Properties predicted by machine learning for known or invented materials (not simulated directly):

## Ag2MgSnTe4 [I-42m], Ag vacancy
ML-r2SCAN+rVV10 with HSE06 band edges results
remark: further charges may be stable
(0/−1) thermodynamic transition level above the valence band edge: 0.05 eV

## tungstyl chloride (WO2Cl2) [#26], substitutional Se impurity at the Cl site
ML-HSE06 results
remark: further charges may be stable
(0/−1) thermodynamic transition level above the valence band edge: 2.43 eV

## IrF3 (01-12) (R-3c)/Hf3Ge2 (110) (P4/mbm)
ML-r2SCAN+rVV10 results
remark: this method failed a lab check
work of interfacial separation: 4.53 J/m2

## Sb3Sr/a-Al2O3 interface
ML-r2SCAN results
remark: a learned potential made the glass; this method failed a lab check
eWF: 3.65 eV

## CdNaBr3 [#1]
ML-r2SCAN+rVV10 results
effective mass of a hole (m*h): 2.83 m0

## Pb3Tc/a-Al2O3 interface
ML-r2SCAN results
remark: a learned potential made the glass; this method failed a lab check
eWF: 4.08 eV

## PtNi7 [#225]
ML-r2SCAN results
remark: without LO-TO splitting
top zone-centre optical mode: 286 cm⁻¹

## Mo4HgCaSr2O16 [#81], (1 1 0) face, from the bulk band edges
ML-r2SCAN results
IP: 7.32 eV

## Fe2BaF8 [#5], (1 1 -1) face, from the bulk band edges
ML-HSE06 results
IP: 10.26 eV

## TaZr3C2N2 [#166]
ML-r2SCAN results
shear modulus G: 184 GPa

## CuNaSi6As6 [#10], Na–Cu antisite pair, charge: 0
ML-r2SCAN results
swap energy ΔE_swap for two nearby atoms: 1.26 eV

## B6RuRhW [P4/mmm]
ML-r2SCAN results
formation energy from the elements: -0.24 eV per atom

## Ba0.5Sr0.5Zr0.5Ti0.5O3/BaSn0.25Ti0.75O3 on Ba0.5Sr0.5ZrO3(001)
an ML model of a dielectric-dependent hybrid with spin–orbit coupling results
remark: this method failed a lab check
band offset VBM(Ba0.5Sr0.5Zr0.5Ti0.5O3) − VBM(BaSn0.25Ti0.75O3): -0.18 eV

## amorphous Co86Fe9Hf5
ML-r2SCAN results
remark: a learned potential made the glass
volumetric mass density: 9.32 g/cc

## InGaAs (In content 62.5%)/InPSb (Sb content 43.75%) heterostructure, coherently strained to (110)-oriented Ge
ML-HSE06 with spin–orbit coupling results
remark: this method failed a lab check
band offset VBM(In0.625Ga0.375As) − VBM(InP0.5625Sb0.4375): -0.46 eV

## Sc13Si2S27 [R3]
ML-HSE06+D3 results
formation energy from the elements: -1.73 eV per atom

## caesium peroxide (Cs2O2) [#71]
ML-r2SCAN+rVV10 results
CBM effective mass: 0.69 m0

## Bi12GeO20 (110) (I23) on a Na2HgO2 (001) (I4/mmm) substrate
ML-r2SCAN+rVV10 with HSE06 band edges results
band offset VBM(Bi12GeO20) − VBM(Na2HgO2): -0.37 eV

## Bi(0001) on TiB(210) (FeB structure)
ML-r2SCAN+rVV10 results
remark: this method failed a lab check
work of separation (WoS): 1.37 J/m2

## Sc5Sb4 [#166]
ML-r2SCAN results
formation energy from the elements: -0.99 eV per atom

## strontium metasilicate (SrSiO3) [#15], interstitial H atom, optimal growth conditions for forming the defect
ML-r2SCAN with HSE06 band edges results
remark: further charges may be stable
defect formation energy E^f for a mid-gap Fermi level: 1.12 eV

## PtSn4 on SiGe (001)
ML-r2SCAN results
interfacial energy: 0.67 J/m2

## R-3m CdCN2(01-12) on I-42d CuInSe2(101)
ML-r2SCAN+rVV10 results
remark: this method failed a lab check
work of interfacial separation: 0.51 J/m2

## non-crystalline Si-La-Ti-O-N (cation ratio Si:La:Ti = 46:43:11, N/(N+O) = 0.1)
ML-r2SCAN results
remark: a learned potential made the glass
ΔEf: -3.13 eV per atom

## CsAuO2 [#166]
ML-r2SCAN, quasi-harmonic to first order results
direction-averaged linear expansion coefficient αL(300 K) computed with the r2SCAN functional: 19.3 ppm/K

## Sb3AsTe6 [#26], (2 1 0) face, from the bulk band edges
ML-HSE06 results
IP: 4.96 eV

## Cd6GeS2Br18 [I-42m]
ML-r2SCAN+rVV10 results
r2SCAN-BTE orientationally averaged lattice thermal conductivity at 300 K in the isotopically pure limit: 0.313 W/mK

## B2SbP [#115], (1 0 0) face
ML-r2SCAN results
IP: 5.03 eV

## Ni19V21La2P19 [#6]
ML-r2SCAN results
electrical resistivity at 300 K: 159 micro-ohm cm

## single-layer ZrNCl contacted by ZrC (100)
ML-r2SCAN+rVV10 results
work of adhesion W_adh for rigid separation: 0.52 J/m2

## TiTaWRu [F-43m]
ML-r2SCAN results
shear modulus G: 103 GPa

## FSbO2 [#60]
ML-r2SCAN+rVV10 results
formation energy from the elements: -1.83 eV per atom